Estimates for ideal, clean interfaces

1. Fddd RuAl2(111) on Cmcm DyCl3(001): surrogate r2SCAN+rVV10 ideal work of separation (W_sep) 0.7 J/m²